Machine-learning estimates, not calculations

According to ML-predicted DFT-HSE06, interstitial Li next to interstitial vanadium (V, which isn't a vacancy) in diamond cubic Si (space group Fd-3m) (remark: shallow levels aren't counted) has an ε(2+/+) − Ev of 0.53 eV.

According to estimated DFT-HSE06, the (Nb_Hf–Be_i) defect complex in zircon-type hafnium orthosilicate (remark: shallow levels aren't counted) has an ε(3+/2+) − Ev of 2.81 eV.

According to ML-predicted DFT-HSE06, the (Be_Si–Cd_Si) defect complex in orthorhombic disilicon dinitride oxide (Si2N2O) (space group Cmc21) (remark: shallow levels aren't counted) has an ε(3-/4-) − Ev of 3.6 eV.

At the surrogate DFT-HSE06 level, the (Be_Ge–N_O) defect complex in rutile germanium oxide (remark: shallow levels aren't counted) shows an ε(4+/3+) − Ev of 0.39 eV.

According to ML-estimated DFT-HSE06, Mo on Ga's site next to Zr on Ga's site in wurtzite GaN (space group P63mc) (remark: shallow levels aren't counted) has an ε(4+/3+) − Ev of 0.31 eV.

According to surrogate DFT-HSE06, the (F_O–N_i) defect complex in c-indium sesquioxide (remark: shallow levels aren't counted) has an ε(3+/2+) − Ev of 0.92 eV.

At the ML-estimated DFT-HSE06 level, the (In_B–La_B) defect complex in c-boron nitride (remark: shallow levels aren't counted) shows an ε(2+/+) − Ev of 0.33 eV.

According to ML-estimated DFT-HSE06, the (Fe_Zr–N_O) defect complex in monoclinic zirconium oxide (remark: shallow levels aren't counted) has an ε(+/2-) − Ev of 2.31 eV.

At the ML-estimated DFT-HSE06 level, the (Cd_Ga–Na_i) defect complex in monoclinic indium gallium zinc oxide (InGaZnO4) (space group P2/m) (long-range-ordered alloy) (remark: shallow levels aren't counted) shows an ε(+/0) − Ev of 0.27 eV.

According to ML-predicted DFT-HSE06, F on C's site next to O on C's site in 4H-SiC (space group P63mc) (remark: shallow levels aren't counted) has an ε(2+/+) − Ev of 1.56 eV.

According to estimated DFT-HSE06, the (Ca_Si–Hf_Si) defect complex in β-trisilicon tetranitride (remark: shallow levels aren't counted) has an ε(+/0) − Ev of 0.28 eV.

At the ML-predicted DFT-HSE06 level, C on Al's site next to Lu on Al's site in alpha-Al2O3 (space group R-3c) (remark: shallow levels aren't counted) shows an ε(3-/4-) − Ev of 6.64 eV.